At the ML-r2SCAN+rVV10 level, VP(10-10) (P63/mmc)/YSi2(103) (I41/amd), coincidence cell 2 (remark: this method failed a lab check) shows a work of separation of 1.68 J/m².

At the ML-r2SCAN+rVV10 level, AgSbCl4 [P21/c] (remark: without LO-TO splitting) shows a highest zone-center phonon of 290 cm-1.

At the ML-r2SCAN+rVV10 with HSE06 band edges level, NaCl(100) (Fm-3m)/InI(001) (Cmcm) shows a valence offset (film less substrate) of -2.94 eV.

According to ML-r2SCAN+U and HSE06, PdMn3Sr3BaO12 [P-6m2] has an electronic permittivity of 5.57.

At the ML-r²SCAN level, amorphous Si47Se31Sn22 oxide (remark: a learned potential made the glass) shows a static dielectric constant of 6.52.

At the ML-r²SCAN level, the dilute limit of Sc doping in face-centered cubic Rh shows a heat of solution from its element of -2.36 eV.

At the ML-r²SCAN level, TaAgS7O7F20 [P1] shows a static dielectric constant of 4.83.

According to ML-r²SCAN, the interchange of one Cu atom and one Sb atom in Cu2BiSbS4 [P3m1] (charge: 0) has an energy to exchange two nearby atoms of 0.76 eV.

At the ML-GGA-PBEsol level, the (010) surface of Y12Cu3NiGe12 [C2/m] shows a work function of 3.68 eV.

According to an ML model of the study of a defect (r2SCAN, against HSE06's band edges), a magnesium dopant on an indium site (Mg_In) in InS [Pnnm] (remark: further charges may be stable) has a defect's formation energy in mid-gap, under the growth that favours it of 1.40 eV.

At the ML-r²SCAN level, Ti3Ru3SiAs2 [P-62m] shows a bulk modulus of 214 GPa.

At the ML model of a learned potential level, melt-quenched amorphous (Ta2O5)0.389(SiO2)0.611 shows a density of 4.76 g/cm³.

At the ML-r²SCAN level, NiCo2MnN [P4/mmm] shows a formation energy of -0.12 eV/atom.

According to ML-r2SCAN+rVV10 with HSE06 band edges, P3121 Te(10-10) on Fm-3m SrCl2(110) has a valence offset (film less substrate) of 2.84 eV.

At the ML-r²SCAN level, the PbRhPd7Sn7Ti28 (0001) surface [R3m] shows a work function of 3.71 eV.

At the ML-HSE level, Au3NiZn2 [P4/n] shows a predicted band gap of 0.00 eV.